Machine-learning estimates, not calculations

Si_{i} migration in wurtzite gallium nitride (q = 0) was studied in ML-predicted r²SCAN, where its migration barrier equals 1.2 eV. Vacancy-mediated Zr diffusion on the Ga sublattice in zinc blende gallium phosphide (q = -2) was studied in estimated HSE06, where its migration barrier equals 2.19 eV. Vacancy-mediated Cd diffusion on the Ga sublattice in zinc blende gallium arsenide (q = -4) was studied in surrogate HSE06, where its migration barrier equals 2.07 eV. Vacancy-mediated Se diffusion on the O sublattice in anatase titanium dioxide (q = +2) was studied in surrogate HSE06, where its migration barrier equals 2.2 eV.